Q: What does ML-r2SCAN meta-GGA give for the (01$\bar{1}$2) surface plane of trigonal Ac$_{3}$BO$_{6}$ [P3$_{1}$21, trigonal] (from the bulk band edges)?
A: The ionization energy is 4.54 eV.

Q: What does ML-r2SCAN+rVV10 give for a NdTe(100)/CaSc$_{2}$O$_{4}$(001) stack (remark: this method failed a lab check)?
A: The work of separation is 0.85 J/m².

Q: What does ML-HSE06, on the structure from r2SCAN give for orthorhombic RbBrO$_{3}$ [Pnma, orthorhombic]?
A: The electronic permittivity in HSE06 is 2.48.

Task: estimate the ML-HSE06 hybrid DFT result for Sr2TeO4 [I4/mmm].
Answer: formation energy -2.02 eV per atom

Task: estimate the ML-r2SCAN meta-GGA result for the (0 0 1) surface plane of tetragonal Sc$_{2}$In$_{2}$N$_{3}$ [P4/mmm, tetragonal].
Answer: surface energy 0.34 J/m²

Task: estimate the ML-r2SCAN meta-GGA result for hexagonal SnAl$_{6}$Ga [P$\bar{6}$m2, hexagonal].
Answer: shear modulus 19.3 GPa

Task: estimate the ML-r2SCAN meta-GGA result for crystalline TiN on amorphous HfSiO4 (remark: a learned potential made the glass; this method failed a lab check).
Answer: effective work function 3.93 eV

Q: What does an ML model of the study of a defect (r2SCAN, against HSE06's band edges) give for the point defect Ni$_{Ga}$ in cubic ordered Ga$_{0.875}$Al$_{0.125}$P [F$\bar{4}$3m, cubic] (remark: further charges may be stable)?
A: The defect's formation energy in mid-gap, under the growth that favours it is 1.30 eV.

Q: What does ML-r2SCAN meta-GGA give for the HfMo$_{2}$/SiGe(110) interface?
A: The interface energy is 0.30 J/m².

Q: What does ML-r2SCAN meta-GGA give for the (1 1 2) surface plane of orthorhombic Ti$_{2}$Nb$_{3}$Zn$_{3}$ [Pmmm, orthorhombic]?
A: The work function is 4.41 eV.

Task: estimate the ML-r2SCAN meta-GGA result for rhombohedral Ba$_{3}$Y$_{3}$Al$_{4}$Ir$_{2}$W$_{21}$ [R3, rhombohedral].
Answer: formation energy 0.00 eV per atom

Task: estimate the ML-r2SCAN meta-GGA result for a neutral O vacancy in AuDyO3 [Pnma] (O-rich).
Answer: formation energy 2.19 eV